{"formula": "AgIr/amorphous Al2O3 stack", "xc": "ML-r2SCAN", "remark": "a learned potential made the glass", "unrelaxed Wad [J/m^2]": 0.7}
{"formula": "ZrTa/amorphous ZrO2 stack", "xc": "ML-r2SCAN", "remark": "a learned potential made the glass", "unrelaxed Wad [J/m^2]": 4.0}
{"formula": "Au3Be/amorphous ZrO2 stack, with 2 O/nm² at the interface", "xc": "ML-r2SCAN", "remark": "a learned potential made the glass", "unrelaxed Wad [J/m^2]": 3.0}
{"formula": "HfNb/amorphous HfSiO4 stack", "xc": "ML-r2SCAN", "remark": "a learned potential made the glass", "unrelaxed Wad [J/m^2]": 2.7}
{"formula": "crystalline Hf3Mo/amorphous ZrO2 stack", "xc": "ML-r2SCAN", "remark": "a learned potential made the glass", "unrelaxed Wad [J/m^2]": 4.4}
{"formula": "Tc3Re/amorphous HfO2 stack", "xc": "ML-r2SCAN", "remark": "a learned potential made the glass", "unrelaxed Wad [J/m^2]": 2.6}
{"formula": "crystalline ReZr/amorphous ZrO2 stack", "xc": "ML-r2SCAN", "remark": "a learned potential made the glass", "unrelaxed Wad [J/m^2]": 4.5}
{"formula": "crystalline IrTc/amorphous Al2O3 stack", "xc": "ML-r2SCAN", "remark": "a learned potential made the glass", "unrelaxed Wad [J/m^2]": 1.8}